# Values estimated by a neural network for known or invented materials

According to ML-hybrid DFT (HSE06), PbO(TeO4) (space group Pnma) has a low-frequency dielectric constant of 11.1.

At the ML-r²SCAN+rVV10 with HSE06 band edges level, F-43m zinc sulfide (110) contacted by Pm-3n V3Sb(100), fit 2 (remark: this method failed a lab check) shows a φ_Bn of 1.32 eV.

At the ML-DFT (r2SCAN) level, amorphous La41Se36Al23 oxynitride with 39% N (remark: a learned potential made the glass) shows an estimated electronic band gap taking tail states into account of 2.58 eV.

According to ML-HSE06 + SOC, the AlAs1−xSbx (x = 0.375)/InP1−xSbx (x = 0.5) interface, (001) orientation, at the in-plane lattice constant of InAs (remark: this method failed a lab check) has a barrier height for electrons going from AlAs0.625Sb0.375 to InP0.5Sb0.5 of -0.45 eV.